Estimated by a model fitted to DFT

Compound	Space group	System	Method	Remark	Result
alpha-Al2O3	R-3c	Li_Al-Li_Al complex	ML-HSE06	-	fixed-charge binding energy for Li_Al(+1) + Li_Al(+1) → Li_Al–Li_Al(+2) 0.8 eV
silicon	-	S substituting for Si as a nearest neighbour of Cl substituting for Si	estimated HSE06	-	binding energy for all-neutral constituents 2.7 eV
zinc-blende GaP	-	Cu interstitial immediately neighbouring Co at an interstitial site	ML-HSE06	-	complex binding energy for total charge 0 0.97 eV
GaSb	-	Au in interstitial configuration carrying total charge +1, zinc-blende	ML-predicted HSE06	-	activation energy for migration 0.34 eV
HfZrO4	Pc	Y on Zr's site next to interstitial Li, an ordered alloy	ML-predicted HSE06	-	E_B (neutral) 4.91 eV
wurtzite GaN	P63mc	C_N-Hf_Ga complex	ML-HSE06	shallow levels aren't counted	energy of the +1/0 transition above the valence band top 0.32 eV
cubic GaAs	-	silicon at an arsenic site paired with substitutional titanium on the gallium sublattice	ML-HSE06	-	binding energy (positive if they attract) (Si_As(-1) + Ti_Ga(+1) → Si_As–Ti_Ga(0)) 0.5 eV
zinc-blende InP	-	Ga_In-N_P complex	ML-estimated HSE06	-	binding energy with pair and constituents neutral -0.11 eV
wurtzite AlN	P63mc	nearest-neighbor pair of a Ni atom at an interstitial site and Ga on the Al site	surrogate HSE06	-	binding energy (positive if they attract) (Fermi level at the conduction band's bottom) 0.26 eV
zinc-blende CdTe	-	Br_Te-C_i pair	estimated HSE06	-	binding energy for E_F pinned at the valence band's top -0.42 eV
c-BN	-	substitutional K on the B sublattice next to Mo on the B site	ML-estimated HSE06	-	complex binding energy for total charge +3 1.29 eV
4H-SiC	-	N on Si's site next to Zn on C's site	ML-HSE06	-	binding energy of the neutral pair 3.68 eV
diamond (C)	-	one F atom in an interstitial position paired with the S_C substitutional defect at nearest-neighbour distance	ML-estimated HSE06	-	binding energy with the Fermi level at mid-gap 2.56 eV
monoclinic HfO2	-	substitutional N on the O sublattice paired with N replacing an O atom	ML-predicted HSE06	shallow levels aren't counted	+1/-2 thermodynamic level below the CBM 3.1 eV
InGaZnO4	P2/m	1NN complex of the La_Ga substitutional defect with B occupying one Zn site, an ordered alloy	ML-HSE06	shallow levels aren't counted	+2/+1 charge-state transition energy above the VBM 0.23 eV
B4 ZnO	-	As_Zn-Zn_i pair	surrogate HSE06	-	pair binding energy for a Fermi level at the conduction band's bottom 0.5 eV